Calculated results with some random noise added

Calculations on Hf-site Lu adjacent to interstitial Cu in monoclinic HfO2 in No. 14 with approximate HSE06 hybrid DFT yield a (2+/+) double donor level above the valence band of 0.72 eV.